# Learned estimates of DFT results for materials that may not exist

ML-r²SCAN with HSE06 band edges run on Ti3AlC2 on c-BN (001) (remark: this method failed a lab check) finished: n-type Schottky barrier height = 2.31 eV
ML-HSE06 run on (0 0 1) BiSbSe3 surface (space group Pnma, No. 62), from the bulk band edges finished: ionization energy = 5.73 eV
ML-r²SCAN+rVV10 run on LiYF4 (101) with a Ni (001) overlayer (remark: this method failed a lab check) finished: work of separation W_sep = 0.63 J m⁻²
ML-r2SCAN run on Sn (space group I4_1/amd, No. 141), isolated Pd solute atom finished: impurity solution energy relative to its pure element = -0.49 eV
ML-r²SCAN+U and HSE06 run on MnFeCoO5 (space group P-1) finished: static ε_r = 15.4
ML-HSE06 + SOC run on junction between GaAs1−xPx (x = 0.6875) and Si1−xGex (x = 0.8125) grown on Si0.75Ge0.25(001) (remark: this method failed a lab check) finished: VBO (GaAs0.3125P0.6875 − Si0.1875Ge0.8125) = -0.76 eV
ML-r2SCAN run on TiRhFeAl (space group F-43m) finished: electron effective mass = 0.91 m_e
ML-r²SCAN+rVV10 run on (0 1 2) ZnAlSbTe surface (space group I2_12_12_1, No. 24) finished: surface energy per unit area = 0.62 J m⁻²
ML-r2SCAN run on (10-11) Cu3Al2 surface (space group R-3m, No. 166) finished: work function Φ = 4.49 eV
ML-r²SCAN+rVV10 with HSE06 band edges run on BaGaAlTe4 (space group P4/nbm), V on Ga's site (remark: further charges may be stable) finished: (0/+) CTL above the VBM = 0.32 eV
an ML model of a dielectric-dependent hybrid + SOC run on junction between β-Al1.25In0.25Ga0.5O3 and β-(AlxGa1−x)2O3 (x = 0.125) grown on β-AlGaO3(001) (remark: this method failed a lab check) finished: VBO (β-Al1.25In0.25Ga0.5O3 − β-Al0.25Ga1.75O3) = -0.16 eV
ML-r²SCAN+rVV10 run on 2L-HgAl2Te4 (remark: this method failed a lab check) finished: ideal work of separation = 0.268 J m⁻²
ML-HSE06 run on Sc7Si2Te2 (space group Imm2, No. 44) finished: estimated VBM–CBM gap = 0.00 eV
ML-r²SCAN with HSE06 band edges run on CaAl4O7 (space group C2/c, No. 15), holmium replacing calcium (Ho_Ca), in the growth that favours it most (remark: further charges may be stable) finished: defect formation energy with E_F halfway between the VBM and CBM = -1.03 eV
ML-r²SCAN+U run on (3 1 -3) YBiAl2O6 surface (space group Cm, No. 8), from the bulk band edges finished: ionization energy = 6.59 eV
an ML model of the study of a defect (r²SCAN+rVV10, against HSE06's band edges) run on Hg2CdTe2S (space group Cmc2_1, No. 36), hydrogen at an interstitial site (H_i) (remark: further charges may be stable) finished: E_f(defect) at E_F = (E_V + E_C)/2 for the most favorable chemical potentials = 1.00 eV
ML-r²SCAN+rVV10 with HSE06 band edges run on film of trigonal HfS2 (0001) on rhombohedral Bi2Te2S (0001) finished: VBO (HfS2 − Bi2Te2S) = -1.35 eV
ML-r²SCAN with HSE06's shift run on glassy Lu2O3/GeO2-doped SiO2 (4.2 mol% Lu2O3 and 4.2 mol% GeO2) (remark: a learned potential made the glass; this method failed a lab check) finished: estimated E_g (Tauc) = 6.48 eV
ML-r2SCAN run on Lu2Cu2O2SeS (space group Cmcm) finished: static ε_r = 19.9
ML-r²SCANh run on Al2Po2O7 (space group Fd-3m) finished: optical dielectric constant = 5.49
ML-r2SCAN run on Ca2Zn(CO3)3 (space group Cc, No. 9) finished: ε_elec from r2SCAN = 2.76
ML-r²SCAN+rVV10 run on glassy Sb40As32S23Se5 (remark: a learned potential made the glass) finished: Young's modulus = 26.5 GPa
ML-r2SCAN run on UMnC2 (space group P4/nmm, No. 129) finished: bulk resistivity at room temperature = 70 uOhm cm
ML-r²SCAN+U run on ZnSc2O4 (space group Imma, No. 74) (remark: without LO-TO splitting) finished: highest Γ-point phonon frequency = 663 cm-1